{"compound": "Ag4AsPd2Se8", "space_group": "P1", "method": "ML-r²SCAN", "resistivity at 300 K [μΩ cm]": 134}